ML estimates for real and hypothetical materials:

According to ML-RPBE, the (010) Ba2Pt3Zn surface [Pmm2] has a RPBE-calculated oxygen adsorption energy ΔE_O* of 0.04 eV.
At the ML-DFT-r2SCAN level, the (0001) Sc2In6AsN7 surface [R-3m] shows a *CH3 adsorption energy ΔE from r2SCAN of 0.29 eV.
According to ML-RPBE, the (100) MgCoIn5 surface [P4/mmm] has a RPBE-calculated nitrogen adsorption energy ΔE_N* of 0.47 eV.
At the ML-DFT-r2SCAN level, the (110) Ni5Al4Si surface [P4/mmm] shows a *OH adsorption energy ΔE from r2SCAN of -0.84 eV.
According to an ML model of the study of adsorption in HSE06+D4 (starting from r²SCAN+rVV10's structures), the (100) Mg3Ge2Ir4RuO17 surface [P4mm] has an adsorption energy ΔE_O calculated with HSE06+D4 of 1.87 eV.
At the ML model of the study of adsorption in HSE06 (starting from r²SCAN's structures) level, the (110) La4Ga2Ge5 surface [P2/m] shows an oxygen adsorption energy calculated with the HSE06 hybrid functional of -1.52 eV.
According to ML-DFT-r2SCAN, the (211) surface of Ti5NiIr4 [P4/mmm] has a *CO adsorption energy ΔE from r2SCAN of -2.49 eV.
According to an ML model of the study of adsorption in HSE06 (starting from r²SCAN's structures), the (113) surface of Sr4Y2Zn3Ga6PdRh8 [P-4m2] has a hydrogen adsorption energy calculated with the HSE06 hybrid functional of -0.76 eV.
According to ML-DFT-r2SCAN, the (112) LaRhIn2 surface [Cmcm] has a r²SCAN adsorption energy of H of -0.40 eV.
At the ML-DFT-r2SCAN level, the (001) HfNbB2 surface [Amm2] shows a r²SCAN adsorption energy of O of -2.72 eV.
At the ML-RPBE level, the (112) Mn2PtTe surface [I4/mmm] shows a ΔE_ads(OH) at the RPBE level of -0.13 eV.
At the ML model of the study of adsorption in HSE06 (starting from r²SCAN+rVV10's structures) level, the (001) C8H8N2OS surface [P-1] shows a sulfur adsorption energy calculated with the HSE06 hybrid functional of 0.82 eV.
According to ML-RPBE, the (110) MgZn2F6 surface [P42/mnm] has a RPBE-calculated nitrogen adsorption energy ΔE_N* of 3.36 eV.
According to an ML model of the study of adsorption in HSE06 (starting from r²SCAN's structures), the (101) surface of PrTiP2 [Fmmm] has a nitrogen adsorption energy calculated with the HSE06 hybrid functional of -0.88 eV.
At the ML-DFT-r2SCAN level, the (10-14) ordered CuSe0.2S0.8 surface [R-3m] shows a *OOH adsorption energy ΔE from r2SCAN of 4.14 eV.
At the ML-RPBE level, the (110) ZrIrPdAl surface [F-43m] shows a ΔE_ads(CO) at the RPBE level of -1.55 eV.